Surrogate-model predictions

GeO2, As in interstitial configuration in charge state +1, rutile by surrogate r2SCAN → migration barrier 0.88 eV
LiTaO3 (R3c), Fe_i^0, rhombohedral by ML-r2SCAN → migration energy 0.75 eV
litharge-type SnO, Fe(i) in the 0 charge state by surrogate r2SCAN → hopping barrier for long-range diffusion 0.64 eV
polar orthorhombic HfO2, Lu_Hf-V_Hf pair carrying total charge -5 by ML-predicted r2SCAN → migration barrier 2.89 eV
ZnO (P63mc), As(O) diffusing via V(O) with charge +1, wurtzite by estimated HSE06 → migration energy 1.99 eV
zinc-blende GaP, +1 state of substitutional F on the P sublattice diffusing with a P vacancy by ML-r2SCAN → migration barrier 2.63 eV
rock-salt MgO, interstitial Co atoms carrying total charge +3 by ML-r2SCAN → hopping barrier for long-range diffusion 0.98 eV
cuprite Cu2O, Ag interstitial with charge +1 by estimated HSE06 → energy barrier for diffusion (excluding formation) 0.26 eV